At the ML-r2SCAN with HSE06 band edges level, the Mg_{In} defect in luzonite-type InGa3N4 (remark: further charges may be stable) shows a (0/1−) level relative to the valence band maximum of 0.25 eV.

According to ML-r²SCAN, BeTe(110) contacted by ScRh3 has an interfacial energy γ of -0.01 J/m².